A fitted model's guesses for real and hypothetical materials.

Calculations on Y₄V₃Si₃Ni₂ (space group Fddd, No. 70) with ML-hybrid DFT (HSE06) yield an estimated band gap of 0.00 eV.

Calculations on ScAuGa₂ (010) (space group Cmcm, No. 63) with an ML model of the study of adsorption in HSE06 (starting from r²SCAN's structures) yield an adsorption energy of N by HSE06 of -0.41 eV.

Calculations on FeAu3O6 (space group C2/m) with ML-hybrid DFT (HSE06) yield an electronic permittivity of 6.59.

With ML-r²SCAN+rVV10, we obtain for C₁₂H₁₅N₃O₇S (102) (space group P2₁, No. 4) a surface energy of 0.17 J/m2.